Values estimated by a neural network (not calculations):

Zr solute in Al at 800 K by ML-DFT (r2SCAN) => segregation free energy at grain boundaries (ΔF_seg) -0.4 eV
LaAlxY1−xO3 (x = 0.5)/BaZrO3 heterostructure, pseudomorphic on KNbO3(001) by an ML model of a dielectric-dependent hybrid+SOC (remark: this method failed a lab check) => conduction-band offset (BaZrO3 minus LaAl0.5Y0.5O3) -1.9 eV
FrMnF3 (Pm-3m, No. 221) by ML-DFT (r2SCAN) => heat of formation -3.0 eV atom⁻¹
BeMg2Te3 (Fdd2), Be and Mg on each other's sites, charge: 0 by ML-DFT (r2SCAN) => formation energy of a close antisite pair 0.1 eV
Rh(110)/single-layer WSSe (S side down) contact by ML-r²SCAN+rVV10 with HSE06 band edges (remark: this method failed a lab check) => Schottky barrier height for electrons 0.8 eV
ErHf3 (Pm-3m, No. 221) by ML-DFT (r2SCAN) => modulus of elasticity in shear 49 GPa
SrTiO3/SrGeO3 heterostructure, pseudomorphic on PbSnO3(001) by an ML model of a dielectric-dependent hybrid+SOC (remark: this method failed a lab check) => valence-band offset (SrTiO3 minus SrGeO3) 0.1 eV
La3In3Sb2Se2 (P-42m) by ML-r²SCAN+rVV10 => modulus of elasticity in shear 29 GPa
BeMgGe2As4 (I-4), (100) surface by ML-DFT (r2SCAN) => surface energy per unit area 0.8 J m⁻²
Nb6W2Mo (P4/mmm) by ML-DFT (r2SCAN) => compression modulus 214 GPa
Sr2ZnWO6 (I4/m) by ML-DFT (r2SCAN) => compression modulus 149 GPa
NbAs3O10 (P6_3/mmc, No. 194) by ML-r²SCAN and r²SCAN+rVV10 => optical dielectric constant 3.7
amorphous Ti84Sn16 oxide by ML-DFT (r2SCAN) (remark: a learned potential made the glass) => static dielectric constant ε0 27
Ti2AgIr2 (C2/m, No. 12), (001) face by ML-DFT (r2SCAN) => WF 4.1 eV
RbKTl2Br8 (P-3, No. 147) by ML-r²SCAN+U+rVV10 => hole effective mass mh* 4 m_e
GaSb/In0.625Al0.3125Ga0.0625As heterostructure, pseudomorphic on InP(001) by ML-HSE06+SOC (remark: this method failed a lab check) => conduction-band offset (In0.625Al0.3125Ga0.0625As minus GaSb) -0.6 eV
ZrNb13N (P4/nmm), neutral N vacancy, N-rich by ML-DFT (r2SCAN) => defect formation energy 3.5 eV
Sr3HfTi2O9 (P-3m1, No. 164) by ML-DFT (r2SCAN) => modulus of elasticity in shear 113 GPa
RbLiBrCl (P4/nmm, No. 129) by ML-r²SCAN+rVV10 => compression modulus 20 GPa
CaLa2Ta2O9 (Cmc21) by an ML model of an optimally tuned hybrid with spin-orbit coupling => predicted Eg 5.5 eV
melt-quenched amorphous Te0.52Si0.48O2 by ML-r²SCAN+rVV10 (remark: a learned potential made the glass) => modulus of elasticity 53 GPa
Mg4Cd4CoSnB4 (Cm), (201) surface by ML-DFT (r2SCAN) => WF 4.0 eV
Fm-3m Cu(100) on F-43m GaSb(110) by ML-r²SCAN+rVV10 with HSE06 band edges (remark: this method failed a lab check) => Schottky barrier height for electrons 0.4 eV
a-Ti63W37 by ML-DFT (r2SCAN) (remark: a learned potential made the glass) => formation energy per atom (E_form) 0.2 eV atom⁻¹